{"compound": "calcite-type TmBO3", "method": "ML-r2SCAN+rVV10", "remark": "4f moments left out", "net magnetic moment μ [μ_B/atom]": 0.00}
{"compound": "GdNa2IO6", "space_group": "Fmm2, no. 42", "method": "ML-r2SCAN", "spacing between the uppermost valence band and the next one of like spin [eV]": 0.02}
{"compound": "Pd3Mo4Ni2In3V4", "space_group": "I4/mmm, no. 139", "method": "ML-r2SCAN", "longitudinal wave speed c_L [km s⁻¹]": 5.3}
{"compound": "Zn2HgTe2Br2", "space_group": "P-4m2, no. 115", "method": "ML-HSE06", "estimated smallest direct band-gap energy E_g,dir [eV]": 1.8}
{"compound": "Ti3Ba2O8", "space_group": "C2/m, no. 12", "system": "at 300 K", "method": "ML-r2SCAN+U", "percentage of lattice thermal conductivity from wave-like tunnelling": 32}
{"compound": "La6GeZn5", "space_group": "Cmmm", "method": "ML-r2SCAN", "atomization energy per atom [eV atom⁻¹]": 3.3}
{"compound": "TiFeAsO6", "space_group": "P-31c, no. 163", "method": "ML-r2SCAN+U shifted to the HSE06 gap", "absorption threshold for vertical transitions at α = 10 μm⁻¹ [eV]": 3.7}
{"compound": "K3As(0001) deposited on BaAu2P4(011)", "method": "ML-r2SCAN+rVV10", "interface dipole potential step ΔV [eV]": -2.5}
{"compound": "ZrSc2N3", "space_group": "P-3m1, no. 164", "method": "ML-r2SCAN", "absorption cross section per unit volume of a small sphere in water from 700 to 1350 nm [μm²/μm³]": 19}
{"compound": "Ra3SrO4", "space_group": "Cmmm", "method": "ML-r2SCAN + SOC", "r2SCAN+SOC band gap [eV]": 2.0}
{"compound": "InGaSb (In content 56.25%)/GaAsSb (Sb content 87.5%) interface, coherently strained to (001)-oriented Al0.75Ga0.25Sb", "method": "ML-HSE06 + SOC", "estimated bandgap of GaAs0.125Sb0.875 [eV]": 0.36}
{"compound": "R-3c LaAlO3(11-20) on P42/nmc ZrO2(100)", "method": "ML-r2SCAN+rVV10 with HSE06 band edges", "E_c(LaAlO3) - E_c(ZrO2) [eV]": -0.3}